Bi2CuAlS5 (space group Immm) by ML-r2SCAN+rVV10 -> predicted band gap 0.25 eV
AgNbTa2O8 (space group C2/m) by ML-r2SCAN -> formation energy -2.67 eV/atom